Learned estimates of DFT results for real and hypothetical materials.

Sc<sub>5</sub>N<sub>6</sub> in P6<sub>3</sub>/mcm, (10-11) face / ML-r2SCAN+rVV10 / γ<sub>surf</sub> 1.7 J/m^2